Surrogate-model predictions

{"formula": "monoclinic HfO2", "sg": "P21/c", "case": "extra Mn atom between lattice sites adjacent to substitutional Ti on the Hf site", "xc": "estimated HSE06", "remark": "shallow levels aren't counted", "ε(+5/+4) above the valence band maximum [eV]": 0.87}